Machine-learning estimates, not calculations

{"formula": "trigonal Zr5Te6 (11-20)/monoclinic NbSe3 (001)", "xc": "ML-estimated r2SCAN+rVV10", "interfacial work of separation [J/m2]": 1.11}
{"formula": "ThO2 (111) (fluorite structure) covered by Hf (0001)", "xc": "ML-estimated r2SCAN+rVV10", "remark": "this method failed a lab check: a work of adhesion's change between two substrates", "interfacial work of separation [J/m2]": 1.64}
{"formula": "D03 Fe3Si (111)/monoclinic ZnSiO3 (110)", "xc": "ML-estimated r2SCAN+rVV10", "remark": "this method failed a lab check: work of separation", "interfacial work of separation [J/m2]": 1.7}
{"formula": "Im-3m W(110) on P63/mmc Mg(0001)", "xc": "ML-estimated r2SCAN+rVV10", "interfacial work of separation [J/m2]": 2.77}